| crystal | space group | theory | result |
|---|---|---|---|
| rhombohedral Bi3SbSe6 | R-3m | ML-r²SCAN+rVV10 | mean linear thermal expansion at 300 K 14.4 ppm/K |
| trigonal Hf4Zr2Sc3CuIr2 | P-3 | ML-r2SCAN | mean linear thermal expansion at 300 K 8.2 ppm/K |
| tetragonal Sc2Zr2Sn | P4/mbm | ML-r2SCAN | mean linear thermal expansion at 300 K 9.8 ppm/K |
| beta-YF3-type gadolinium fluoride | - | ML-r²SCAN, quasi-harmonic to first order | mean linear thermal expansion at 300 K by r2SCAN 13.4 10⁻⁶/K |
| Sc2ZrN3 | Immm | ML-r²SCAN, quasi-harmonic to first order | mean linear thermal expansion at 300 K by r2SCAN 6.9 10⁻⁶/K |
| tetragonal MnPd5Au2 | I4/mmm | ML-r²SCAN, quasi-harmonic to first order | mean linear thermal expansion at 300 K by r2SCAN 13.1 10⁻⁶/K |
| orthorhombic Sc9Cd2B3N2 | Cmce | ML-r²SCAN, quasi-harmonic to first order | mean linear thermal expansion at 300 K by r2SCAN 9.3 10⁻⁶/K |
| monoclinic Y6CTe5 | C2/m | ML-r2SCAN | mean linear thermal expansion at 300 K 12.1 ppm/K |
| trigonal RhZn2As2 | P-3m1 | ML-r²SCAN, quasi-harmonic to first order | mean linear thermal expansion at 300 K by r2SCAN 14.7 10⁻⁶/K |
| Ra3(AsO4)2 | R-3m | ML-r²SCAN, quasi-harmonic to first order | mean linear thermal expansion at 300 K by r2SCAN 15.5 10⁻⁶/K |
| orthorhombic Be2InGaTe2As2 | Pmn2_1 | ML-r²SCAN+rVV10, quasi-harmonic to first order | mean linear thermal expansion at 300 K by r2SCAN 7.1 10⁻⁶/K |
| orthorhombic CoTeO4 | Pnma | ML-r²SCAN+U | mean linear thermal expansion at 300 K 9.5 ppm/K |
| tetragonal TiPt7Se2O14 | P4_2/mnm | ML-r2SCAN | mean linear thermal expansion at 300 K 4.2 ppm/K |
| mullite-type PrMn2O5 | - | ML-r²SCAN, quasi-harmonic to first order | mean linear thermal expansion at 300 K by r2SCAN 6.7 10⁻⁶/K |
| triclinic Hf3ZrGa3O12 | P1 | ML-r²SCAN, quasi-harmonic to first order | mean linear thermal expansion at 300 K by r2SCAN 6.5 10⁻⁶/K |
| Mo2C | P-31m | ML-r2SCAN | mean linear thermal expansion at 300 K 5.5 ppm/K |
| cubic Hf3Ni3Ge4 | I-43d | ML-r²SCAN, quasi-harmonic to first order | mean linear thermal expansion at 300 K by r2SCAN 10.4 10⁻⁶/K |
| orthorhombic GaSb10As3O22 | Pnc2 | ML-r²SCAN, quasi-harmonic to first order | mean linear thermal expansion at 300 K by r2SCAN 7.8 10⁻⁶/K |
| rhombohedral Li3CuO3 | R3 | ML-r²SCAN, quasi-harmonic to first order | mean linear thermal expansion at 300 K by r2SCAN 16.8 10⁻⁶/K |
| hexagonal Zr6IrSe2 | P-62m | ML-r²SCAN+rVV10, quasi-harmonic to first order | mean linear thermal expansion at 300 K by r2SCAN 9.1 10⁻⁶/K |
| rhombohedral ScZn3Ga3 | R-3m | ML-r²SCAN, quasi-harmonic to first order | mean linear thermal expansion at 300 K by r2SCAN 17.8 10⁻⁶/K |
| rhombohedral Na4AgF5 | R-3m | ML-r²SCAN, quasi-harmonic to first order | mean linear thermal expansion at 300 K by r2SCAN 32.7 10⁻⁶/K |
| orthorhombic SrCuPt2O6 | Cmmm | ML-r²SCAN, quasi-harmonic to first order | mean linear thermal expansion at 300 K by r2SCAN 5.6 10⁻⁶/K |
| hexagonal Nb3La4 | P6_3/m | ML-r2SCAN | mean linear thermal expansion at 300 K 9.1 ppm/K |